Estimates for ideal, clean interfaces

Im-3m Na(111) on P4/mmm TiAlN2(001) [rock salt (100)] by ML-predicted r2SCAN+rVV10 => separation work 0.5 J/m^2